At the ML-r²SCAN level, La2Pt2In [Immm] shows an interband imaginary permittivity ε″ at 3 eV of 10.6.